These calculated values have been blurred a little, so none is exact.

In approximate PBE0, the transition level above valence band (0/-1) associated with the Nb_Hf–Zr_Hf pair in monoclinic hafnia is about 4.6 eV.
The predicted work of separation for the lanthanum nitride (100)/cubic hafnium oxide (110) interface, using approximate r2SCAN+rVV10, is 1.14 J/m².
The approximate r²SCAN functional places the segregation energy (from the interior of Ge) for Bi in place of Ge at the interface of GaAs on Ge(001) (0.78×10¹⁴ per cm²) at about -0.01 eV.
At the approximate r²SCAN level, the lowest energy found relative to the nearest pair (charge +3, 3.73 Å apart) for the Nb_Hf–V_O pair in baddeleyite-type hafnia is 0.0 eV.
Next is I41/amd YSi2(001) on F-43m AlSb(100) (remark: this method failed a lab check: a barrier's change between two metals on one substrate), where approximate r2SCAN+rVV10 with HSE06 band edges puts the electron barrier at 1.45 eV.
The entry for the N_O–Li_i pair in monoclinic hafnia records the approximate HSE06 metastable transition level above valence band (+1/0) as about 1.6 eV.
The approximate PBE0 prediction for the transition level above valence band (+2/0) of the Ga_Al–V_O pair in θ-aluminum oxide (remark: Ga_Al–v_O(+2) has rearranged away from the named sites) is about 2.63 eV.
Question: For the β-(Al0.125Ga0.875)2O3–β-(In0.125Ga0.875)2O3 heterointerface grown on β-Al0.25Ga1.75O3(−201) (remark: this method failed a lab check: barrier for holes), what is the hole barrier from the first layer into the second in approximate dielectric-dependent hybrid + SOC? Answer: -0.2 eV.
If you need the valence band offset (Si0.5Ge0.5 less Si) for the Si0.5Ge0.5/Si(110) heterointerface (remark: the alloy is an ordered stand-in), approximate r²SCAN gives about 0.4 eV.
For an Al_Ti center in antiferrodistortive STO (remark: sensitive to the host's soft mode; the perfect host can distort, which the reference lacks), the metastable transition level below conduction band (+1/0) expected from approximate HSE06 is about 3.53 eV.
At the approximate r²SCAN level, the migration barrier (along [0 1 0]) for V_O-mediated S_O diffusion in θ-aluminum oxide (C2/m, no. 12, q = +2) is 2.4 eV.
In approximate r2SCAN+rVV10 with HSE06 band edges, the hole barrier from the lower sheet into the upper associated with phosphorene on TiNBr (remark: unreliable, as it has next to no gap; this method failed a lab check: barrier for holes) is -0.65 eV.
In this work, the unrelaxed work of separation for crystalline W3YC4 on amorphous Al2O3 with 4.5 O/nm² between them (remark: a learned potential made the glass) at the approximate r²SCAN level is 2.91 J/m².
Q: What is the approximate r²SCAN migration barrier (in all three dimensions) for Ag_i migration in diamond-cubic carbon (Fd-3m, no. 227, q = +1)? A: about 4.20 eV.
Property: upper bound on the migration barrier (in all three dimensions); system: vacancy-mediated vanadium diffusion on the Ta sublattice in WC-type tantalum nitride (P-6m2, no. 187); approximate r²SCAN value: 4.0 eV.
The work of separation obtained with approximate r2SCAN+rVV10 for the Nb5Se4 (100)/Ca3GeO (121) interface (remark: this method failed a lab check: work of separation) is about 0.3 J/m².
Going by approximate HSE06, the transition level below conduction band (+1/0) for the Si_C–C_i pair in carbon (Fd-3m, no. 227) should be about 4.7 eV.
